Estimated by a model fitted to DFT

formula & functional & remark & work of separation [J/m^2] \\
\hline
P6222 TaGe2(10-10) on Fm-3m CoSi2(111) & surrogate r2SCAN+rVV10 & - & 2.82 \\
Rh(111) on ZrO2(001) (baddeleyite structure) & surrogate r2SCAN+rVV10 & this method failed a lab check: a work of adhesion's change between two substrates & 1.63 \\
hexagonal LaGa$_2$(0001) grown on monoclinic Ir$_4$Si$_5$(100) & surrogate r2SCAN+rVV10 & - & 2.8 \\
CrB-type NiB(010) grown on tetragonal V$_3$B$_2$(110) & surrogate r2SCAN+rVV10 & - & 4.77 \\
β-Co(110) grown on tetragonal Nb$_5$Ge$_3$(110) & surrogate r2SCAN+rVV10 & - & 4.71 \\
orthorhombic NiSi(001) grown on antifluorite Ir$_2$P(111) & surrogate r2SCAN+rVV10 & - & 3.47 \\
Fe (100)/Ag2BaSnSe4 (010) & surrogate r2SCAN+rVV10 & this method failed a lab check: work of separation & 1.86 \\
hexagonal SrP(10-10) grown on cubic AgBr(100) & surrogate r2SCAN+rVV10 & - & 1.42 \\
cubic RuTe$_2$(110) grown on cubic CeO$_2$(110) & surrogate r2SCAN+rVV10 & - & 0.84 \\
B2 ThTe(110) grown on cubic ZnS(110) & surrogate r2SCAN+rVV10 & this method failed a lab check: work of separation & 1.38 \\
P4/mmm CoPt(001) on Cmcm YGe(001) & surrogate r2SCAN+rVV10 & - & 3.32 \\
Si-terminated W5Si3-type Mo$_5$Si$_3$(110)/Bi(0001) interface & surrogate r2SCAN+rVV10 & this method has passed no lab check, and failed one on pairs that react & 0.8 \\
cubic Laves phase MgCu$_2$(100) grown on cubic CaS(100) & surrogate r2SCAN+rVV10 & this method failed a lab check: work of separation & 0.85 \\
Pbcn Mo2C(010) on Pm-3n Nb3Pt(110) & surrogate r2SCAN+rVV10 & - & 5.23 \\
tetragonal Ni$_2$B(211) grown on B2 YbIn(110) & surrogate r2SCAN+rVV10 & - & 3.15 \\
cubic HfW$_2$(110) grown on monoclinic NbSb$_2$(001) & surrogate r2SCAN+rVV10 & - & 3.94 \\